Within ML-r2SCAN+rVV10 with HSE06 band edges, monolayer ZrNCl on ZrSiSe (remark: this method failed a lab check) is found to have an electron barrier of 0.4 eV.
Within ML-r2SCAN+rVV10, ZrS3 monolayer on a TiS2 electrode is found to have a unrelaxed work of separation of 0.3 J/m².
Within ML-r2SCAN+rVV10, Bi (0001) deposited on Ta2C (0001) (remark: this method failed a lab check) is found to have a work of separation of 1.8 J/m².
The point defect F_Se in monoclinic ZrSe3 [P21/m] (at the defect's most favorable μ limit) was studied in ML-r2SCAN+rVV10 with HSE06 band edges (remark: further charges may be stable), where its formation energy with Fermi level in mid gap equals 1.2 eV.
a-Nb23.8Te5.6O70.6 was studied in ML-r2SCAN+rVV10 (remark: a learned potential made the glass), where its Young's modulus equals 63 GPa.
orthorhombic Al2Au2Pd [Cmc21] was studied in ML-r²SCAN, where its plasma frequency equals 5.4 eV.
Within ML-r2SCAN+rVV10, a-Nb25.5Ge2.4Ca1.8O70.3 (remark: a learned potential made the glass) is found to have a density of 4.1 g/cm³.
Within ML-r²SCAN, amorphous WTaNi alloy (atomic ratio W:Ta:Ni = 48:37:15) (remark: a learned potential made the glass) is found to have a formation energy of 0.2 eV/atom.